Approximate values from a learned model for known or invented materials.

ML-r²SCAN shifted to the HSE06 gap run on hexagonal calcium aluminum nitride Ca₆AlN₅ [P6₃/mcm] finished: real part of the complex refractive index at 589 nm = 2.38
ML-r²SCAN+U shifted to the HSE06 gap run on monoclinic S₂P₅O₁₆ [P2/c] finished: real part of the complex refractive index at 589 nm = 1.57
an ML model of an independent-particle absorption spectrum (r²SCAN+rVV10, shifted to HSE06's gap) run on monoclinic magnesium cadmium telluride Mg₂CdTe₃ [Cc] finished: real part of the complex refractive index at 589 nm = 2.60
ML-r²SCAN shifted to the HSE06 gap run on monoclinic Pb₂(GeO₃)Cl₂ [C2] finished: real part of the complex refractive index at 589 nm = 2.10
ML-r²SCAN+U shifted to the HSE06 gap run on monoclinic samarium lutetium nickel oxide Sm₂LuNiO₆ [P2₁/c] finished: real part of the complex refractive index at 589 nm = 2.39
ML-r²SCAN+rVV10 shifted to the HSE06 gap run on triclinic Cs₄K₃Rb₂I₃O₃ [P1] finished: real part of the complex refractive index at 589 nm = 1.81
ML-r²SCAN+rVV10 shifted to the HSE06 gap run on Hg2SCl2 [P-3m1] finished: real part of the complex refractive index at 589 nm = 2.30
ML-r²SCAN+rVV10 shifted to the HSE06 gap run on triclinic C₁₁Cs₁₄ClPO [P1̄] finished: real part of the complex refractive index at 589 nm = 2.16
ML-r²SCAN+rVV10 shifted to the HSE06 gap run on trigonal potassium sodium plutonium chloride KNaPuCl₆ [P3̄1c] finished: real part of the complex refractive index at 589 nm = 1.71
ML-r²SCAN shifted to the HSE06 gap run on cubic scandium sulfide Sc₂S₃ [Ia3̄] finished: real part of the complex refractive index at 589 nm = 2.75
ML-r²SCAN shifted to the HSE06 gap run on pyrochlore Hg₂Sb₂O₇ finished: real part of the complex refractive index at 589 nm = 2.24
ML-r²SCAN shifted to the HSE06 gap run on orthorhombic Pr₃BO₆ [Cmc2₁] finished: real part of the complex refractive index at 589 nm = 1.96
ML-r²SCAN+rVV10 shifted to the HSE06 gap run on monoclinic CsRbGeBi [P2₁/m] finished: real part of the complex refractive index at 589 nm = 3.17
ML-r²SCAN+rVV10 shifted to the HSE06 gap run on monoclinic cesium barium cerium bromide CsBaCeBr₆ [Pm] finished: real part of the complex refractive index at 589 nm = 1.69
ML-r²SCAN shifted to the HSE06 gap + spin-orbit coupling run on trigonal cesium magnesium tin phosphide Cs₂Mg₃SnP₄ [P3] finished: real part of the complex refractive index at 589 nm = 2.95
ML-r²SCAN+rVV10 shifted to the HSE06 gap run on monoclinic Si₈H₇N₃Te [P2₁/c] finished: real part of the complex refractive index at 589 nm = 2.46